# Estimates from a network trained on simulations for materials that may not exist (not simulated directly)

ML-r2SCAN+rVV10 with HSE06 band edges gives H_{i} in N3SO2F (Cc, no. 9) (in the growth that favours it most) (remark: further charges may be stable) a formation energy with Fermi level in mid gap of 1.43 eV. ML-r2SCAN gives the interface between Co2Si and AlN(0001) an interface energy of 2.56 J/m². ML-r2SCAN gives Cs2Rb3IO6 (C2/m) a mean electron effective mass of 0.49 m_e. ML-r2SCAN predicts that the interface between PdCu3 and BAs(110) has an interface energy of 1.25 J/m². ML-r2SCAN with hybrid band edges gives amorphous Sb2Zr2O9/GaSb (remark: a learned potential made the glass; this method failed a lab check) an electron barrier of 0.82 eV. ML-HSE06 predicts that Sr6AsN2P (Fm-3m, no. 225) has a formation energy of -0.86 eV/atom. ML-r2SCAN+rVV10 with HSE06 band edges predicts that ScAl3(100) on top of Te(10-10) (remark: this method failed a lab check) has an electron barrier of 0.31 eV. ML-r2SCAN+rVV10 gives SrAl(OBr)2F3 (P-1) (remark: without LO-TO splitting) a highest zone-center phonon frequency of 1244 cm-1. ML-HSE06 predicts that Cd4Be3Ge3O12Te (P-43n) has an estimated band gap of 3.73 eV. ML-HSE06 gives the (120) surface of BiAuSe (Pca21) (from the bulk band edges) an ionization energy of 5.08 eV. an ML model of a dielectric-dependent hybrid + spin-orbit coupling predicts that the interface of SrZrO3 with LaScxIn1−xO3 (x = 0.5) grown on PbSnO3(001) (remark: this method failed a lab check) has an electron barrier from the first layer into the second of 1.02 eV. ML-r2SCAN predicts that Ir2Pt4Si5 (P21/m, no. 11) has a formation energy of -0.73 eV/atom. ML-r2SCAN with HSE06 band edges predicts that Be on B's site in Ba2Zn(BO3)2 (C2/m) (remark: further charges may be stable) has a transition level above valence band (0/-1) of 1.23 eV. ML-r2SCAN gives WFe7C (I-4m2, no. 119) an estimated band gap of 0.00 eV. ML-HSE06 + spin-orbit coupling gives the interface of InAs1−xSbx (x = 0.25) with In0.75Ga0.25As0.1875P0.8125 grown on Zn0.875Mg0.125S(110) (remark: this method failed a lab check) a hole barrier from the first layer into the second of 0.96 eV. ML-r2SCAN+rVV10 gives amorphous K52N48 at 2.973 g/cm³ (remark: a learned potential made the glass) a formation energy of -0.26 eV/atom. ML-r2SCAN+rVV10 predicts that the (101) surface of Cs2PSe5 (P-1) (from the bulk band edges) has an ionization energy of 4.64 eV. ML-r2SCAN predicts that ScHfW4 (F-43m, no. 216) has an estimated band gap of 0.00 eV. ML-r2SCAN+U predicts that LiAuCrMg5 (I4/mmm, no. 139) has a formation energy of -0.20 eV/atom. ML-HSE06 + spin-orbit coupling predicts that the interface of In0.1875Al0.1875Ga0.625As with AlxGa1−xAs (x = 0.125) grown on InP(001) (remark: this method failed a lab check) has a hole barrier from the first layer into the second of -0.10 eV. ML-r2SCAN+rVV10 gives amorphous hafnium scandium oxide (Sc/(Hf+Sc) = 0.11) (remark: a learned potential made the glass) a Young's modulus of 150 GPa. ML-r2SCAN predicts that RhIrP (Fm-3m, no. 225) has a plasma frequency of 7.37 eV. ML-r2SCAN predicts that a dilute solid solution of copper in Rh (P63/mmc, no. 194) has a heat of solution from its element of 0.26 eV. ML-HSE06 predicts that SrBa2O4 (Immm, no. 71) has an electronic permittivity of 3.46. ML-PBE0 predicts that N_{O} in BaMg3O4 (P4/nmm, no. 129) (remark: further charges may be stable) has a transition level above valence band (+1/0) of 1.25 eV. an ML model of the study of adsorption in HSE06 (starting from r2SCAN+rVV10's structures) gives the (100) surface of Ba2YGeS5 (Cmc21) an adsorption energy of H by HSE06 of -0.12 eV. ML-HSE06 predicts that CsLi2AlO3 (P3m1, no. 156) has an electronic permittivity of 2.94. ML-HSE06 gives interstitial H in Cu2CdSnTe3S (Cm) (remark: further charges may be stable) a transition level above valence band (+1/0) of 0.67 eV. ML-r2SCAN+rVV10 with HSE06 band edges gives P63/mmc AlTi4N3(0001) on P-3m1 Ge2Sb2Te5(0001) (remark: this method failed a lab check) an electron barrier of -0.14 eV. ML-HSE06 gives HoMn4Ge2 (P42/mnm) (remark: 4f levels left out) an estimated band gap of 0.00 eV. ML-RPBE gives the (001) surface of NbBe12 (I4/mmm, no. 139) an adsorption energy of O by RPBE of -2.14 eV. ML-r2SCAN gives the (001) surface of Fe4Rh5Pd2 (C2/m) an adsorption energy of S by r2SCAN of -1.87 eV.